Surrogate-model predictions

hexagonal Be (0001) grown on rhombohedral TlBiS2 (0001); ML-predicted r²SCAN+rVV10 (remark: this method failed a lab check: work of separation); work of separation 0.4 J/m²
Zn (0001) coating on HfC (110) (rock salt type); ML-predicted r²SCAN+rVV10 (remark: this method has passed no lab check, and failed one on pairs that react); work of separation 3.1 J/m²
Pt (001) coating on Si-terminated RuSi (111) (caesium chloride type); ML-predicted r²SCAN+rVV10 (remark: this method has passed no lab check, and failed one on pairs that react); work of separation 4.6 J/m²
cubic La (111) grown on cubic NaF (100); ML-predicted r²SCAN+rVV10 (remark: this method failed a lab check: work of separation); work of separation 0.5 J/m²
Fddd Ag2SeO4(001) on R-3m B6P(0001); ML-predicted r²SCAN+rVV10; work of separation 4.1 J/m²
trigonal ZrTe2 (0001) grown on cubic ZnS (111)A; ML-predicted r²SCAN+rVV10 (remark: this method failed a lab check: work of separation); work of separation 0.3 J/m²
I4/mcm Hf2Si(211) on Fm-3m HfC(100); ML-predicted r²SCAN+rVV10; work of separation 2.6 J/m²
P63/mmc YSF(0001) on I-42m Ag2BaGeS4(001); ML-predicted r²SCAN+rVV10; work of separation 0.7 J/m²
hexagonal Zr (0001) grown on MgCu2-type HfMo2 (110); ML-predicted r²SCAN+rVV10; work of separation 4.2 J/m²
Cd(0001) on HfO2(100) (polar orthorhombic hafnia structure); ML-predicted r²SCAN+rVV10 (remark: this method failed a lab check: a work of adhesion's change between two substrates); work of separation 0.6 J/m²
rhombohedral Ti2O3 (0001) grown on cubic CeO2 (111); ML-predicted r²SCAN+rVV10 (remark: this method failed a lab check: work of separation); work of separation 2.5 J/m²
tetragonal HfSiS (001) grown on orthorhombic Ag2BaSnS4 (001); ML-predicted r²SCAN+rVV10 (remark: this method failed a lab check: work of separation); work of separation 0.4 J/m²
hexagonal Ti (0001) grown on orthorhombic Ta3I7 (001); ML-predicted r²SCAN+rVV10 (remark: this method failed a lab check: work of separation); work of separation 0.9 J/m²
hexagonal Tc (0001) grown on hexagonal GaS (0001); ML-predicted r²SCAN+rVV10 (remark: this method failed a lab check: work of separation); work of separation 1.1 J/m²
tetragonal InBi (102) grown on WC-type ZrTe (10-11); ML-predicted r²SCAN+rVV10; work of separation 1.6 J/m²
Pnma PtSi(100) on P-6m2 WC(10-10); ML-predicted r²SCAN+rVV10; work of separation 3 J/m²
hexagonal TaSi2 (10-11) grown on monoclinic Al2Ge2O7 (110); ML-predicted r²SCAN+rVV10 (remark: this method failed a lab check: work of separation); work of separation 1.5 J/m²
tetragonal CoGa3 (001) grown on cubic MnO (100); ML-predicted r²SCAN+rVV10 (remark: this method failed a lab check: work of separation); work of separation 1.5 J/m²
β-DyH2 (110) grown on face-centered cubic Al (100); ML-predicted r²SCAN+rVV10; work of separation 1.3 J/m²
D8m W5Si3 (100) grown on tetragonal HfH2 (112); ML-predicted r²SCAN+rVV10; work of separation 2.4 J/m²
P212121 GeF2(101) on Pnnm OsSb2(110); ML-predicted r²SCAN+rVV10; work of separation 0.3 J/m²
rhombohedral GeSb2Te4 (0001) grown on TiO2 (101) [I41/amd]; ML-predicted r²SCAN+rVV10; work of separation 0.3 J/m²
cubic KBr (100) grown on monoclinic Y2GeO5 (10-1); ML-predicted r²SCAN+rVV10; work of separation 0.7 J/m²
tetragonal HfH2 (112) grown on orthorhombic SrCaGe (001); ML-predicted r²SCAN+rVV10 (remark: this method failed a lab check: work of separation); work of separation 1.5 J/m²
TiAl3-type NbGa3 (101) grown on tetragonal BaSrTi2O6 (110) [perovskite (100)]; ML-predicted r²SCAN+rVV10 (remark: this method failed a lab check: work of separation); work of separation 1.4 J/m²
cubic TiW (111) [bcc (111)] grown on tetragonal TaRu (101); ML-predicted r²SCAN+rVV10; work of separation 4.4 J/m²
P63/mmc Ru(10-10) on I-42d CdGeAs2(110); ML-predicted r²SCAN+rVV10 (remark: this method failed a lab check: work of separation); work of separation 3.1 J/m²
Pm-3m TiRu(110) on Pnma BaCu2Se2(001); ML-predicted r²SCAN+rVV10 (remark: this method failed a lab check: work of separation); work of separation 2.8 J/m²
P63/mcm Hf5Al3N(10-10) on Fm-3m Pt(100); ML-predicted r²SCAN+rVV10; work of separation 6.2 J/m²
cuprite Cu2O (111) grown on wurtzite-stannite Cu2CdSiS4 (110); ML-predicted r²SCAN+rVV10; work of separation 0.9 J/m²
Fd-3m YIr2(111) on P63/mmc Mg(10-10); ML-predicted r²SCAN+rVV10; work of separation 2.9 J/m²
hexagonal Nb5N6 (10-12) grown on orthorhombic SrHfO3 (001); ML-predicted r²SCAN+rVV10 (remark: this method failed a lab check: work of separation); work of separation 1.8 J/m²